About these data: all values are estimated by a machine-learned model of the named method and are neither calculated nor measured. Some random noise has been added.

ML-HSE06 hybrid DFT | Ni on Ga's site next to interstitial Zr in zinc-blende GaSb (F-43m) | binding energy (positive if they attract) (between neutral defects) | 1.9 eV
The impurity-modified work of separation obtained with ML-r²SCAN+rVV10 for the interface between Cd (0001) and ZrO2 (101) (tetragonal zirconia type) containing 4.4 atoms/nm² of Mn (remark: this method failed a lab check: a work of adhesion's change between two substrates) is 0.9 J m⁻².
The predicted binding energy of the complex for neutral defects (positive means attraction) for the Sb_Si-Pd_i associate in zinc-blende Si0.5Ge0.5 (No. 216, atomically ordered alloy), using ML-HSE06 hybrid DFT, is 0.6 eV.
With ML-r2SCAN meta-GGA, the interfacial dopant segregation energy for an interface between GdSi2 (ThSi2 type) and Ge (111) containing interstitial S (remark: an idealized interface) is about -3.9 eV.
Estimated segregation energy (minimum dopant energy over interface sites minus its energy within the semiconductor) for interstitial Ni at the SiGe (001) face beneath a layer of Rh2Ge (remark: an idealized interface) (ML-r2SCAN meta-GGA): -1.8 eV.
Turning to the Ag (111)/HfO2 (001) (baddeleyite type) junction incorporating 1/3 ML of B (remark: not checked against measurements), the ML-r2SCAN meta-GGA work of separation (relaxed, with the impurity staying on whichever surface gives the lower energy) amounts to 0.6 J m⁻².
